Crystal	Symmetry	Functional	Estimated energy band gap [eV]
BaMg₂As₂	I4/mmm	ML-HSE06 hybrid DFT	1.3
Zn₂ScTi₂Si₆	C2/m	ML-HSE06 hybrid DFT	0.0